Estimates, from a fitted model

# ML-estimated elastic modulus E [GPa]; ML-estimated thermal conductivity λ [W/(cm K)]; ML-estimated bulk modulus [GPa]; ML-estimated Debye temperature [K]
NbAl2: 230 0.257 140 526
Ti2V2NCl3: 110 0.0368 73 360
Y0.97Ca0.03CrO3 (space group Pnma, no. 62): 260 0.0423 200 605
Fe3S2BrO11: 80 0.0353 64 400
DyFeHPbO4: 100 0.0186 79 295
RbHGeO3: 48 0.0167 37 295
TiHfTaCoZrC5: 390 0.145 260 584
Hf0.6Ta0.4C0.94: 500 0.326 280 558
TiC0.38Ge0.57 (space group Fm-3m): 250 0.273 170 569
Yb2Ni17 (space group P63/mmc, no. 194): 190 0.405 160 362
Ta5TiGe6: 250 0.068 180 375
Nb2.25Ta0.75Ga2: 260 0.227 180 379
Zr2.05Ni2Sn0.95: 180 0.146 150 357
Hf2GeC: 250 0.267 190 376
CSn: 230 1.61 140 465
HfSn3: 90 0.260 80 221
FeB3: 400 0.196 240 913
cerium(IV) germanate (CeGeO4): 170 0.080 170 438
SbH9O3: 17 0.0183 12 248
Mn0.15Co0.85: 210 0.60 160 452
K7TmAg2SO5: 41 0.0103 35 243
Mn1.9Cd0.1N0.914 (space group Pbcn, no. 60): 200 0.081 130 470
Yb2Er2Al2Si6O21: 200 0.0436 160 544
LaTaVFeTiC5: 310 0.077 210 542
Zr0.17Nb0.83N: 440 0.260 300 562
NbP2: 280 0.170 180 601
Ba0.92Sb8.5Sn3.5Ni4 (space group Im-3): 110 0.136 78 263
Ge2C2O: 100 0.150 50 389
Hf0.85W0.15C: 460 0.203 260 545
Rb2Zn3V4H4O12: 90 0.0258 69 367
Ti0.6Zr0.4B2: 551 1.01 240 1062